Surrogate-model predictions

{"compound": "fluorite-type CaF2", "system": "Au_i diffusion, +1 charge state", "method": "ML-r²SCAN", "migration barrier [eV]": 1.29}